Surrogate-model predictions

compound	functional	remark	W_sep [J/m^2]
R-3m RbLuS2(0001) on C2/c ZrMo2O8(20-1)	ML-predicted r2SCAN+rVV10	-	0.5
hexagonal rhenium(0001)/tetragonal yttrium tetraboride (001)	ML-predicted r2SCAN+rVV10	-	3.8
P213 OsSi(110) on Pnma SrHfO3(001)	ML-predicted r2SCAN+rVV10	-	1.8
tetragonal HfSiS(001)/orthorhombic V6Si5(010)	ML-predicted r2SCAN+rVV10	-	1.2
orthorhombic dinickel silicide (001)/orthorhombic nickel germanide (001)	ML-predicted r2SCAN+rVV10	-	3.3
hexagonal yttrium disilicide (11-20)/cubic holmium arsenide (100)	ML-predicted r2SCAN+rVV10	-	1
orthorhombic tungsten ditelluride (001)/tetragonal dimolybdenum nitride (001)	ML-predicted r2SCAN+rVV10	-	1.3
tetragonal Gd2BiO2(101)/cubic iridium(100)	ML-predicted r2SCAN+rVV10	-	2.7
gold(001)/lanthanum hexaboride (111)	ML-predicted r2SCAN+rVV10	this method has passed no lab check, and failed one on pairs that react	1.8
cubic LaNi2(111)/trigonal tantalum hemicarbide (10-10)	ML-predicted r2SCAN+rVV10	-	4.3
tetragonal AgLaOS(102)/trigonal CaMg2Sb2(0001)	ML-predicted r2SCAN+rVV10	-	1.1
Pm-3m LaZn(110) on Fm-3m Mg2Si(110)	ML-predicted r2SCAN+rVV10	this method failed a lab check: work of separation	1.7
P4/mmm NbIr(101) on P63/mmc AuSn(10-10)	ML-predicted r2SCAN+rVV10	-	2.5
cubic iron(100)/cubic NdPt2(100)	ML-predicted r2SCAN+rVV10	-	3.5
orthorhombic titanium digermanide (111)/cubic MgAu(110)	ML-predicted r2SCAN+rVV10	-	1.5
cubic VIr3(111)/hexagonal thallium(0001)	ML-predicted r2SCAN+rVV10	-	2.3
hexagonal hafnium(0001)/rhombohedral MgB9N(0001)	ML-predicted r2SCAN+rVV10	this method failed a lab check: work of separation	3.8
orthorhombic silicon triboride (010)/hexagonal SrAs(10-10)	ML-predicted r2SCAN+rVV10	-	2.1
cubic rhodium(110)/orthorhombic nickel germanide (001)	ML-predicted r2SCAN+rVV10	-	4
cubic cobalt(110)/cubic iron(II,III) oxide (110)	ML-predicted r2SCAN+rVV10	-	2.9
hexagonal titanium diboride (0001)/orthorhombic Ru4Si3(001)	ML-predicted r2SCAN+rVV10	-	5.5
hexagonal tungsten carbide (10-10)/cubic LaCd(110)	ML-predicted r2SCAN+rVV10	-	3.2
monoclinic scandium tantalate (010)/rhombohedral scandium borate (10-11)	ML-predicted r2SCAN+rVV10	-	1.4
tetragonal Ti5Te4(110)/cubic lead(110)	ML-predicted r2SCAN+rVV10	-	0.6
Pm-3m LaPb3(110) on P21/c Ba3As14(010)	ML-predicted r2SCAN+rVV10	this method failed a lab check: work of separation	0.9
orthorhombic TaNi3(010)/orthorhombic scandium monogermanide (111)	ML-predicted r2SCAN+rVV10	-	3.5
P-6m2 ZrTe(10-10) on I-4 Zr3Te(110)	ML-predicted r2SCAN+rVV10	-	2.3
hexagonal zinc oxide (0001)B/cubic ScPtSb(110)	ML-predicted r2SCAN+rVV10	-	1.8
tetragonal thorium oxytelluride (001)/orthorhombic strontium hydride (011)	ML-predicted r2SCAN+rVV10	-	0.3
trigonal praseodymium oxysulfide (01-11)/orthorhombic osmium diphosphide (001)	ML-predicted r2SCAN+rVV10	-	1.2
cubic titanium carbide (100)/cubic holmium monosulfide (100)	ML-predicted r2SCAN+rVV10	-	1.4
rhombohedral diyttrium carbide (0001)/hexagonal YGa2(11-20)	ML-predicted r2SCAN+rVV10	-	2.3